formula & symmetry & system & functional & heat of solution from its element [eV] \\
\hline
Al & Im-3m & dilute Fe solute & ML-r2SCAN & -0.47 \\